Machine-learning estimates, not calculations

1. tetragonal BiOCl(001)/hexagonal WSe2(0001) stack: ML-r2SCAN+rVV10 work of separation 0.27 J/m²
2. monoclinic Nb2Se(100)/tetragonal HgCdTe2(100) [zincblende (110)] stack: ML-r2SCAN+rVV10 (remark: this method failed a lab check: work of separation) work of separation 1.09 J/m²
3. inverse perovskite Ti3InN(100)/orthorhombic CoB(110) stack: ML-r2SCAN+rVV10 work of separation 4.47 J/m²
4. Ca(111) on ZrO2(−111) (baddeleyite structure): ML-r2SCAN+rVV10 (remark: this method failed a lab check: a work of adhesion's change between two substrates) work of separation 1.31 J/m²
5. orthorhombic Cr3C2(001)/tetragonal NbAs(001) stack: ML-r2SCAN+rVV10 work of separation 4.61 J/m²
6. trigonal Ti6O(10-10)/rhombohedral Al2O3(01-12) stack: ML-r2SCAN+rVV10 (remark: this method failed a lab check: work of separation) work of separation 3.06 J/m²
7. Cmcm NiB(010) on F-43m InP(100): ML-r2SCAN+rVV10 (remark: this method failed a lab check: work of separation) work of separation 2.17 J/m²
8. Au(111) on NbN(110) (rock salt structure): ML-r2SCAN+rVV10 (remark: this method has passed no lab check, and failed one on pairs that react) work of separation 2.66 J/m²
9. Os(0001)/Ga2O3(11−20) (corundum type) interface: ML-r2SCAN+rVV10 (remark: this method failed a lab check: a work of adhesion's change between two substrates) work of separation 2.14 J/m²
10. Fm-3m Na2O(110) on Pm-3m LaAlO3(110): ML-r2SCAN+rVV10 work of separation 1.58 J/m²
11. cubic antiperovskite K3OI(110)/cubic BaF2(110) stack: ML-r2SCAN+rVV10 work of separation 0.56 J/m²
12. Fm-3m TbAs(100) on P6/mmm YSi2(11-20): ML-r2SCAN+rVV10 work of separation 1.08 J/m²
13. Pm-3m SrHg(111) on Fm-3m Al(110): ML-r2SCAN+rVV10 work of separation 1.41 J/m²
14. CuAu(101)/rutile-structured RuO2(100) interface: ML-r2SCAN+rVV10 (remark: this method has passed no lab check, and failed one on pairs that react) work of separation 1.44 J/m²
15. cubic Ca(111)/antifluorite Rh2P(111) stack: ML-r2SCAN+rVV10 work of separation 2.89 J/m²
16. cubic Ir(111)/hexagonal YB2(10-11) stack: ML-r2SCAN+rVV10 work of separation 4.31 J/m²